an ML model of a learned potential gives amorphous As19Ge13S68 a ρ of 2.6 g/cm³. an ML model of a learned potential predicts that non-crystalline Si42Sb18S40 (at.%) has a ρ of 2.9 g/cm³. an ML model of a learned potential predicts that non-crystalline Ge28Si11As21Se40 (at.%) has a ρ of 4.3 g/cm³. an ML model of a learned potential gives non-crystalline (Y2O3)0.313(SiO2)0.507(Ta2O5)0.179 a ρ of 5.0 g/cm³.